Machine-learning estimates, not calculations

According to surrogate r2SCAN+rVV10, Pm-3m VTc(110) on Pm-3m MgPd(110) has a work of interfacial separation of 3.9 J/m².

At the surrogate r2SCAN+rVV10 level, an InOF (011)/ErAuSn (110) junction shows a work of interfacial separation of 2.06 J/m².

At the surrogate r2SCAN+rVV10 level, R-3c Zr3O(0001) on Pm-3m Ni3Ge(111) shows a work of interfacial separation of 4.41 J/m².

At the surrogate r2SCAN+rVV10 level, C2/m BaBiO3(111) on P-4m2 AlInAs2(112) [zincblende (110)] shows a work of interfacial separation of 1.92 J/m².

According to surrogate r2SCAN+rVV10, Ni (111) on top of rock salt-type HfC (001) (remark: this method has passed no lab check, and failed one on pairs that react) has a work of separation (WoS) of 3.12 J/m².

According to surrogate r2SCAN+rVV10, Im-3m V(110) on Fm-3m GeTe(111) (remark: this method failed a lab check: work of separation) has a work of interfacial separation of 2.71 J/m².

At the surrogate r2SCAN+rVV10 level, a Pb (111)/Na$_2$PtO$_2$ (011) junction (remark: this method failed a lab check: work of separation) shows a work of interfacial separation of 0.57 J/m².

According to surrogate r2SCAN+rVV10, a Cu (111)/Bi$_2$O$_2$S (110) junction (remark: this method failed a lab check: work of separation) has a work of interfacial separation of 0.81 J/m².

At the surrogate r2SCAN+rVV10 level, Cmcm Hf3AlN(021) on P4/mbm V3B2(100) shows a work of interfacial separation of 5.1 J/m².

At the surrogate r2SCAN+rVV10 level, Fd-3m LaRu2(110) on F-43m SiC(110) (remark: this method failed a lab check: work of separation) shows a work of interfacial separation of 3.63 J/m².

According to surrogate r2SCAN+rVV10, a Li (110)/Ni$_2$Si (100) junction has a work of interfacial separation of 2.31 J/m².

According to surrogate r2SCAN+rVV10, a MgCu$_2$ (100)/Cr (100) junction has a work of interfacial separation of 3.15 J/m².

At the surrogate r2SCAN+rVV10 level, P6/mmm YSi2(10-10) on Fm-3m YSe(100) shows a work of interfacial separation of 1.56 J/m².

According to surrogate r2SCAN+rVV10, a Re (0001)/Nb (110) junction has a work of interfacial separation of 5.2 J/m².

According to surrogate r2SCAN+rVV10, Pm-3m NbIr3(100) on F-43m InAs(100) (remark: this method failed a lab check: work of separation) has a work of interfacial separation of 3.53 J/m².

According to surrogate r2SCAN+rVV10, a NiS (10-11)/Ta$_3$N$_5$ (110) junction (remark: this method failed a lab check: work of separation) has a work of interfacial separation of 1.03 J/m².